Within ML-r²SCAN+rVV10 with HSE06 band edges, MgTe(11-20) (P63mc) covered by SrTiO3(100) (Pm-3m) is found to have a valence band offset Ev(SrTiO3) − Ev(MgTe) of -2.43 eV. Fm-3m MnSe(100) on P-3m1 Pr2O3(01-11) was studied in ML-r²SCAN+rVV10 with HSE06 band edges (remark: 4f levels left out), where its valence band offset Ev(MnSe) − Ev(Pr2O3) equals 2.55 eV. Within ML-r²SCAN+rVV10 with HSE06 band edges, P63mc ZnO(11-20) on Pca21 Bi2MoO6(100) is found to have a valence band offset Ev(ZnO) − Ev(Bi2MoO6) of 0.20 eV. Within ML-r²SCAN+rVV10 with HSE06 band edges, I4/mmm Ca4Bi2O(001) on P42/mmc PtS(110), fit 2 is found to have a valence band offset Ev(Ca4Bi2O) − Ev(PtS) of 0.95 eV. BN(0001) (P63/mmc) covered by CuScO2(11-20) (P63/mmc) was studied in ML-r²SCAN+rVV10 with HSE06 band edges, where its valence band offset Ev(CuScO2) − Ev(BN) equals 1.96 eV. Within ML-r²SCAN+rVV10 with HSE06 band edges, CsS(101) (Immm) covered by KH(110) (Fm-3m), fit 2 is found to have a valence band offset Ev(KH) − Ev(CsS) of -0.21 eV. MoSe2(0001) (P63/mmc) covered by NaI(100) (Fm-3m) was studied in ML-r²SCAN+rVV10 with HSE06 band edges, where its valence band offset Ev(NaI) − Ev(MoSe2) equals -0.81 eV. P4/mbm RbAlF4(001) on F-43m NbRuSb(110) was studied in ML-r²SCAN+rVV10 with HSE06 band edges, where its valence band offset Ev(RbAlF4) − Ev(NbRuSb) equals -4.19 eV. MnF2(100) (P42/mnm) covered by SiSe2(110) (Ibam) was studied in ML-r²SCAN+rVV10 with HSE06 band edges, where its valence band offset Ev(SiSe2) − Ev(MnF2) equals 0.73 eV. MoS2(0001) (P63/mmc) covered by LaGaO3(110) (Pnma) was studied in ML-r²SCAN+rVV10 with HSE06 band edges, where its valence band offset Ev(LaGaO3) − Ev(MoS2) equals -1.52 eV. Within ML-r²SCAN+rVV10 with HSE06 band edges, Fm-3m Rb2PtCl6(110) on P21/c HfO2(10-1) is found to have a valence band offset Ev(Rb2PtCl6) − Ev(HfO2) of -0.77 eV. LaScO3(001) (Pnma) covered by In4Se3(010) (Pnnm) was studied in ML-r²SCAN+rVV10 with HSE06 band edges, where its valence band offset Ev(In4Se3) − Ev(LaScO3) equals 2.63 eV. Cmc21 SrBi2Ta2O9(100) on P63/mmc MoSe2(0001) was studied in ML-r²SCAN+rVV10 with HSE06 band edges, where its valence band offset Ev(SrBi2Ta2O9) − Ev(MoSe2) equals -2.69 eV. SiO2(10-10) (P3221) covered by MgF2(110) (P42/mnm) was studied in ML-r²SCAN+rVV10 with HSE06 band edges, where its valence band offset Ev(MgF2) − Ev(SiO2) equals -1.46 eV. Within ML-r²SCAN+rVV10 with HSE06 band edges, P63/mmc GaSe(0001) on F-43m BAs(110) is found to have a valence band offset Ev(GaSe) − Ev(BAs) of -0.15 eV. Within ML-r²SCAN+rVV10 with HSE06 band edges, CaO2(001) (I4/mmm) covered by Rb2O(110) (Fm-3m) is found to have a valence band offset Ev(Rb2O) − Ev(CaO2) of 2.32 eV.